These notes report only estimates from a machine-learned model of what the named methods would give, not calculations or measurements. Some random noise has been added.

System: interstitial Cl adjacent to B at a site normally held by Cu in Cu2O (Pn-3m); functional: surrogate HSE06; neutral-state binding energy: about 3.0 eV.
The surrogate HSE06 result for the neutral-pair binding energy of substitutional Mg on the Sn site next to P substituting for Sn in litharge-type SnO is 0.9 eV.
The surrogate HSE06 complex binding energy (sum of the two neutral formation energies minus that of the neutral pair) for Ba at a site normally held by Ga and interstitial N on neighbouring sites in GaP (F-43m) is 1.1 eV.
In the case of the Ti monovacancy paired with a single Ti vacancy at nearest-neighbour distance in anatase TiO2, the pair dissociation energy (energy needed to split the neutral pair into isolated neutral defects) from surrogate HSE06 is about 0.67 eV.
With the surrogate HSE06 functional, the association energy (energy released on pairing, with all species neutral) for a single Sc interstitial in the first coordination shell of Sb substituting for O in wurtzite ZnO works out to about 1.61 eV.
The entry for one Au atom in an interstitial position with substitutional Nb on the Al site as its nearest neighbour in AlN records the surrogate HSE06 neutral binding energy (referenced to the two isolated neutral defects, positive if pairing is favoured) as 2.36 eV.
For the pair stabilization energy (energy saved by combining two neutral defects into a neutral complex) for the first-neighbour pair formed by the Zn_i defect and the Y-on-Ce substitution in fluorite CeO2, the surrogate HSE06 value is 1.2 eV.
Estimated pair stabilization energy (energy saved by combining two neutral defects into a neutral complex) for a defect pair in litharge-type SnO with the B_i defect next to N occupying one O site (surrogate HSE06): 1.1 eV.
Surrogate HSE06 predicts the pair binding energy (energy of the isolated neutral defects minus that of the neutral pair) for AlN with substitutional O on the N site sitting right next to Co at an interstitial site to be 1.10 eV.
The surrogate HSE06 prediction for the pair dissociation energy (energy needed to split the neutral pair into isolated neutral defects) of an extra Hf atom between lattice sites immediately neighbouring the Br_O substitutional defect in β-Ga2O3 is -1.6 eV.
The surrogate HSE06 pair binding energy (neutral charge states, negative if unbound) for an extra Pd atom between lattice sites with the Ti interstitial as its nearest neighbour in β-Ga2O3 is 1.0 eV.
The binding energy (neutral pair relative to its separate neutral parts, positive if bound) that surrogate HSE06 assigns to the first-neighbour pair formed by a single C atom replacing Zn and Ba substituting for Zn in ZnSe (F-43m) is about 1.4 eV.
Property: pair binding energy (energy of the isolated neutral defects minus that of the neutral pair); system: the 1NN complex of the Sb_N substitutional defect with H at an interstitial site in GaN (P63mc); surrogate HSE06 value: about 0.17 eV.
With exchange and correlation described by surrogate HSE06, the binding energy (neutral pair relative to its separate neutral parts, positive if bound) for an interstitial C atom immediately neighbouring Ag at an interstitial site in MgO is about 5.02 eV.
What does surrogate HSE06 give for the pair dissociation energy (energy needed to split the neutral pair into isolated neutral defects) of an extra B atom between lattice sites adjacent to one S atom in an interstitial position in InP? about 1.73 eV.
When a defect pair in monoclinic HfO2 with Ru on the Hf sublattice next to the Li_i defect is treated with surrogate HSE06, the defect-pair binding energy (all species neutral, positive for attraction) is about 4.9 eV.
Modelling a defect pair in bixbyite Sc2O3 with an extra Zn atom between lattice sites next to a single Hf interstitial with surrogate HSE06, one finds that the association energy (energy released on pairing, with all species neutral) is about 0.2 eV.
